Machine-learning estimates, not calculations

formula; space group; case; method; result
Al2O3; C2/m; vacancy-mediated Ag diffusion, θ-phase, on Al's site, paired with a vacancy of Al, charge -4; ML-HSE06; migration barrier 2.36 eV
α-quartz SiO2; -; complex of substitutional Zr on the Si sublattice and a Be_i interstitial; ML-estimated HSE06; binding energy when E_F lies at mid-gap 0.39 eV